Properties predicted by machine learning (not simulated directly)

When MoFe₄Pt₅(103) (space group No. 123) is calculated with ML-r2SCAN meta-GGA, the work function is 4.82 eV.

We ran ML-r2SCAN+rVV10 with HSE06 band edges on the KYS₂(0001)/Rb₂TeCl₆(100) heterointerface and found that its valence offset (film less substrate) is 1.58 eV.

We ran ML-r2SCAN meta-GGA on Pd₃Ir₂CuZn₂Al (space group No. 8) and found that its plasma frequency is 4.57 eV.

We ran ML-r2SCAN meta-GGA on magnesium gallate (space group No. 140) and found that its mean lattice thermal conductivity with one isotope of each element at 300 K by the Boltzmann equation in r2SCAN is 11.7 W/(m K).